Approximate values from a learned model for known or invented materials (not calculations)

Calculations on LiMn₃Tl₄Co₂F₂₀ in P321 with ML-r2SCAN and HSE06 yield an ε∞ of 2.6.